# Estimates from a network trained on simulations for materials that may not exist

[ML-HSE] Y6S5Sb (C2/m): estimated energy gap = 0.00 eV
[ML-GW (G0W0 from HSE06)] Ca2PaP3 (I-42d): estimated energy gap = 1.68 eV
[ML-HSE] triclinic SrHg7Zn8S16 (strontium mercury zinc sulfide) (P1, No. 1): estimated energy gap = 1.81 eV
[ML-HSE] trigonal Sr9Y2O12 (strontium yttrium oxide) (P-3m1, No. 164): estimated energy gap = 4.92 eV
[ML-HSE] trigonal CoGeIrO6 (P-31c, No. 163): estimated energy gap = 0.76 eV
[ML-HSE] rhombohedral SiNF (R3m, No. 160): estimated energy gap = 6.41 eV
[ML-HSE] trigonal intermetallic BiRu2Pd6 (P-31m, No. 162): estimated energy gap = 0.00 eV
[ML-HSE] triclinic MgMn5Ti(AsO4)6 (P1, No. 1): estimated energy gap = 2.11 eV
[ML-HSE] monoclinic Hf12O23 (hafnium oxide) (C2, No. 5): estimated energy gap = 2.68 eV
[ML-HSE] monoclinic Rb5InO4 (rubidium indium oxide) (C2/m, No. 12): estimated energy gap = 2.75 eV
[ML-HSE] tetragonal PbMg7Hg4Zn4S16 (I-4, No. 82): estimated energy gap = 1.60 eV
[ML-HSE] C8H6AgF6N4P (Fdd2): estimated energy gap = 3.50 eV
[ML-HSE] monoclinic NaLi4ScVBiO9 (C2, No. 5): estimated energy gap = 3.35 eV
[ML-HSE] Ra6Sr2CaTi6O21 (I4/mmm): estimated energy gap = 3.23 eV
[ML-HSE] orthorhombic LiAcVN3 (lithium actinium vanadium nitride) (Cmcm, No. 63): estimated energy gap = 1.28 eV
[ML-HSE] orthorhombic Cs2SeO3 (Pban, No. 50): estimated energy gap = 5.65 eV